Learned estimates of DFT results for materials that may not exist (not first-principles results)

Crystal & Symmetry & Method & Energy separation between the two lowest conduction bands [eV] \\
\hline
monoclinic Ca1 O12 Sr3 Zr4 & Pm & ML-r2SCAN & 0.04 \\
tetragonal O6 Sr2 Ti1 Zr1 & I4/m & ML-r2SCAN & 0.01 \\
monoclinic Ir1 P3 Si1 & Pc & ML-r2SCAN & 0.21 \\
monoclinic Ac1 K1 O8 S2 & P2$_{1}$/m & ML-r2SCAN & 0.44 \\